Estimates, from a fitted model

# ML-estimated volume per atom [Å³]; ML-estimated coefficient of thermal conductivity [W/mK]; ML-estimated bulk modulus B [GPa]; ML-estimated modulus of elasticity [GPa]
Mg2ZnSbLi4: 18.3 30.8 34.6 59
Li₂NaCoP₂: 16.2 2.63 42.5 71
Nb3SbC2 [P63/mmc]: 14.2 22.1 205 269
SnMo6Br14 [Pn-3]: 30 0.76 15.8 18.3
Zr₂Ge₅Cr₄: 15.2 3.57 132 200
Ba5Cd2VI4F: 37 0.54 22.6 28.9
NaLi₂SbS₃: 21 0.95 26.3 35.4
Mg5Lu: 24 37.3 43.6 57